These calculated values have been blurred a little, so none is exact

GaAs, H–Si complex (H_i–Si_As) by approximate HSE06 => binding energy Eb (Fermi energy at the valence band edge, positive means attraction) 0.9 eV
beta-Ga2O3 in C2/m, Be on Ga's site next to Hf on Ga's site by approximate HSE06 => binding energy Eb (Be_Ga^× + Hf_Ga^• ⇌ (Be_Ga-Hf_Ga)^•, positive means attraction) 0.43 eV